Rough figures, taken from calculations and perturbed at random

Crystal & Symmetry & System & Functional & Remark & Result \\
\hline
hexagonal La2O3 & - & Hf-on-La substitution in the first coordination shell of Sr at a site normally held by La & approximate HSE06 & - & 0/-1 charge-state transition energy above the VBM 5 eV \\
alpha-quartz SiO2 & P3221 & N_O-V_O pair & approximate HSE06 & N_O–v_O(+2) has rearranged away from the named sites; N_O–v_O(+1) has rearranged away from the named sites & transition level for +2/+1 relative to the VBM 0.29 eV \\
silicon & - & complex of a C atom occupying a Si site and a Cl atom at an interstitial site & approximate HSE06 & the host may rearrange around C_Si–Cl_i(0) & complex binding energy for total charge 0 0.98 eV \\
HfZrO4 & Pc & Y-on-Hf substitution and the Mg_Hf substitutional defect on neighbouring sites, an ordered alloy & approximate HSE06 & Mg_Hf–Y_Hf(-3) can rearrange into a lower defect; Mg_Hf–Y_Hf can rearrange into a lower defect & ε(-1/-3) above the valence band maximum 1.3 eV \\
BeO & P63mc & Na interstitial, q = +1, wurtzite & approximate HSE06 & - & migration barrier (within the (0 0 1) plane) 0.83 eV \\
Si2N2O & Cmc21 & H atom at an interstitial site in the +1 charge state, orthorhombic & approximate r2SCAN & - & energy barrier for diffusion (excluding formation) (along [0 0 1]) 1.66 eV \\
α-Al2O3 & R-3c & C_O-Mg_Al complex & approximate HSE06 & - & E(+2/+1) − E_VBM 2.42 eV \\
4H-SiC & - & oxygen atom occupying a carbon site beside substitutional aluminum on the silicon sublattice & approximate HSE06 & - & binding energy (positive if they attract) (Al_Si(-1) + O_C(0) → Al_Si–O_C(-1)) 0.91 eV \\
wurtzite GaN & - & B_Ga-Mn_Ga complex & approximate HSE06 & - & (0/-1) level measured from the valence band maximum 1.86 eV \\
monoclinic ZrO2 & P21/c & complex of Ge at a Zr site and Si in place of one Zr atom & approximate HSE06 & - & energy released by the reaction Ge_Zr(0) + Si_Zr(0) → Ge_Zr–Si_Zr(0) 0.63 eV \\
h-BN & P63/mmc & O substituting for N paired with O at a N site & approximate HSE06 & the host may rearrange around O_N–O_N(-2) & charge transition level (-1/-2) below the conduction band minimum 0.53 eV \\
HfSiO4 & I41/amd & complex of the P-on-Si substitution and the Al_Si substitutional defect at nearest-neighbour separation & approximate HSE06 & - & binding energy (positive if they attract) (Al_Si(-1) + P_Si(+1) → Al_Si–P_Si(0)) 0.2 eV \\
c-In2O3 & - & W_In substitution beside a Hf atom occupying an In site & approximate HSE06 & Hf_In–W_In(+4) may not be converged & binding energy when E_F lies at mid-gap -0.87 eV \\
cubic InP & F-43m & Be_In-Zn_In complex & approximate HSE06 & the host may rearrange around Be_In–Zn_In(0) & charge-conserving binding energy for Be_In(-1) + Zn_In(-1) + 2 h⁺ → Be_In–Zn_In(0) -0.04 eV \\
β-Ga2O3 & - & 1NN complex of Zr on the Ga sublattice with Sn substituting for Ga & approximate HSE06 & - & binding energy with the Fermi level at the conduction band's bottom -0.06 eV \\
wurtzite AlN & - & Hf on the Al site next to Si replacing an Al atom & approximate HSE06 & the host may rearrange around Hf_Al–Si_Al(-2) & binding energy (attraction positive) for Hf_Al(-1) + Si_Al(-1) → Hf_Al–Si_Al(-2) 1.81 eV \\